{"compound": "MoWCu2O8", "space_group": "P-1, triclinic", "method": "ML-r²SCAN", "valence-band hole effective mass [m0]": 4.8}